Estimated by a model fitted to DFT

With ML-estimated HSE06, we obtain for Lu on Hf's site next to W on Hf's site in polar orthorhombic HfO2 (remark: shallow levels aren't counted) a thermodynamic charge transition level (+1/0) from the valence band of 3.17 eV.
Calculations on a lanthanum atom occupying a zirconium site paired with substitutional lithium on the zirconium sublattice in monoclinic ZrO2 (space group P21/c) with ML-estimated HSE06 yield a binding energy (positive if they attract) (Fermi level at mid-gap) of -0.17 eV.